Calculated results with some random noise added

When Ti on Hf's site next to interstitial F in monoclinic HfO2 is calculated with approximate HSE06 (remark: the host may rearrange around Ti_Hf–F_i(0); Ti_Hf–F_i can rearrange into a lower defect), the transition level above valence band (0/-1) is 1.43 eV.